Learned estimates of DFT results.

| crystal | symmetry | theory | remark | highest zone-center phonon [cm-1] |
|---|---|---|---|---|
| CuHoTeS | #156 | ML-r²SCAN+rVV10 | without LO-TO splitting | 301 |
| Cu2CdSiP4 | Pc | ML-r²SCAN+rVV10 | without LO-TO splitting | 495 |
| TiIn2Ag2Se3S3 | R3m | ML-r2SCAN | without LO-TO splitting | 345 |
| Ga₄SiS₄ | #205 | ML-HSEsol | without LO-TO splitting | 448 |
| SbSe2 | C2 | ML-r²SCAN+rVV10 | without LO-TO splitting | 249 |
| Ru₂Ca₅O₉H₂ | #194 | ML-r2SCAN | without LO-TO splitting | 2968 |
| trizinc diphosphate (Zn₃(PO₄)₂) | #14 | ML-r²SCAN+U | without LO-TO splitting | 1144 |
| MnCoO₃ | #148 | ML-r²SCAN+U | without LO-TO splitting | 655 |
| ordered BaHf₀.₃₇₅Ti₀.₆₂₅O₃ | #166 | ML-r2SCAN | without LO-TO splitting | 823 |
| Hg₂Cs₂Te₂S | #12 | ML-r²SCAN+rVV10 | without LO-TO splitting | 297 |
| CdKH₃ | #62 | ML-r2SCAN | without LO-TO splitting | 1705 |
| CaSr₂GeSe₄ | #10 | ML-r²SCAN+rVV10 | without LO-TO splitting | 213 |